These calculated values have been blurred a little, so none is exact

{"compound": "α-Al2O3", "space_group": "R-3c", "system": "C occupying one Al site as a nearest neighbour of Ca occupying one Al site", "method": "approximate HSE06", "remark": "C_Al–Ca_Al(-4) has rearranged away from the named sites; the host may rearrange around C_Al–Ca_Al(-4); C_Al–Ca_Al(-4) may not be converged; C_Al–Ca_Al(-6) can rearrange into a lower defect; C_Al–Ca_Al(-6) has rearranged away from the named sites; the host may rearrange around C_Al–Ca_Al(-6); C_Al–Ca_Al(-6) may not be converged", "ε(-4/-6) above the valence band maximum [eV]": 7.32}
{"compound": "m-HfO2", "system": "Ti on the Hf sublattice directly beside Al occupying one Hf site", "method": "approximate HSE06", "E(0/-1) − E_VBM [eV]": 0.77}